Estimated by a model fitted to DFT

HfO2 (space group Pca21), Sr on Hf's site next to interstitial vanadium (V, which isn't a vacancy); ML-predicted HSE06; binding energy (positive if they attract) (between neutral defects): 6.3 eV
4H-SiC, +1 state of Ni_int; ML-HSE06; kinetic barrier to long-range diffusion: 1.4 eV